Neural-network predictions for real and hypothetical materials (not calculations).

Within ML-r2SCAN, the a-ZrO₂/crystalline MoNi interface (remark: a learned potential made the glass) is found to have an unrelaxed work of separation of 2.78 J/m^2. La on Ge's site in La3CuGeSe7 [P63] (in the growth that favours it most) was studied in ML-r2SCAN with HSE06 band edges (remark: further charges may be stable), where its defect formation energy E^f for a mid-gap Fermi level equals 2.08 eV. Bi₂₄PtSn₇O₄₈(111) [P1] was studied in ML-r2SCAN+rVV10, where its specific surface energy equals 0.63 J/m^2. Within ML-r2SCAN, Zr₃Ga₅(100) [C2/m] is found to have a workfunction of 4.05 eV. Within ML-HSE06, KGdCuO₃ [C2/m] is found to have an estimated band gap of 3.23 eV. Within ML-r2SCAN, the a-Al₂O₃/Co₃Nb interface (remark: a learned potential made the glass; this method failed a lab check) is found to have an effective metal work function of 4.19 eV. CsZr2(PO4)3 [R-3c] was studied in ML-HSE06, where its high-frequency dielectric constant equals 2.81. Within ML-r2SCAN, amorphous Co64B22Nb14 (remark: a learned potential made the glass) is found to have a mass per unit volume of 8.38 g/cm³. the rhombohedral CdCN₂(01-12)/eulytine-type Bi₄Ge₃O₁₂(110) interface was studied in ML-r2SCAN+rVV10 (remark: this method failed a lab check), where its separation work equals 0.78 J/m^2. Within ML-r2SCAN+rVV10, amorphous Sn38Zn35As27 oxide (remark: a learned potential made the glass) is found to have a formation energy per atom of -1.68 eV per atom. the tetragonal Mn₂Au(001)/cubic Xe(111) interface was studied in ML-r2SCAN+rVV10 (remark: this method failed a lab check), where its separation work equals 0.20 J/m^2. LaAlN₂ [C2/m] was studied in ML-r2SCAN, where its B0 equals 137 GPa. Within an ML model of a learned potential, amorphous Ge9Se91 is found to have a density (d) of 4.02 g/cm³. Within ML-r2SCAN+rVV10, Ag₂BiYbTe₄ [I-4m2] is found to have a Drude plasma energy ħΩ_p of 2.16 eV. TiW2C3 [P63/mmc] was studied in ML-r2SCAN, where its B0 equals 351 GPa. Within ML-r2SCAN+rVV10 with HSE06 band edges, Fm-3m BaF2(111) on R-3c LaAlO3(01-12) is found to have a ΔEv (film relative to the substrate) of -3.76 eV. SrMg₃Cu₃F₁₆ [Immm] was studied in ML-r2SCAN, where its estimated band gap equals 0.00 eV. Within ML-r2SCAN with HSE06 band edges, the Cu_Zn defect in MnZn₂HgS₄ [I-42m] (in the growth that favours it most) (remark: further charges may be stable) is found to have a defect formation energy E^f for a mid-gap Fermi level of 0.26 eV. Within ML-r2SCAN, Ba₆Mg₂Al₃Ir [P-3m1] is found to have a B0 of 20.4 GPa. Nd₃IrO₇ [P2₁/c] was studied in ML-HSE06 (remark: 4f levels left out), where its estimated band gap equals 1.55 eV. Within ML-r2SCAN+rVV10 with HSE06 band edges, trigonal NiTe₂(0001)/monoclinic As₂Te₃(201) (remark: this method failed a lab check) is found to have an Ec − EF at the interface of 0.21 eV. Within an ML model of the study of adsorption in HSE06+D4 (starting from r2SCAN's structures), Y₂Al₃Si(10-14) [R-3m] is found to have a N* adsorption energy ΔE_ads (hybrid DFT, HSE06+D4) of -1.73 eV. Mg₄Au₅Ge [P4/mmm] was studied in ML-r2SCAN, where its estimated band gap equals 0.00 eV. Within ML-HSE06 + SOC, In0.3125Ga0.6875As/In0.1875Ga0.8125As0.625P0.375 on GaAs(001) (remark: this method failed a lab check) is found to have a ΔEc (second layer relative to the first layer) of 0.32 eV.